Bi3Mg3Ca (R-3)
functional: ML-r2SCAN+rVV10
ΔH_f: -0.48 eV per atom

monolayer SnS2 on Al(111)
functional: ML-r2SCAN+rVV10 with HSE06 band edges
remark: this method failed a lab check
n-SBH: 0.88 eV

Y2Au on ZnO(0001)
functional: ML-r2SCAN with HSE06 band edges
remark: this method failed a lab check
n-SBH: -0.20 eV

NaGeTaO5 (Cc)
functional: ML-r2SCAN+rVV10
estimated band gap E_g: 4.11 eV